Machine-learning estimates, not calculations

{"compound": "cubic HfRu(100) on top of bcc W(100)", "method": "ML-estimated r2SCAN+rVV10", "work of separation [J/m²]": 7.64}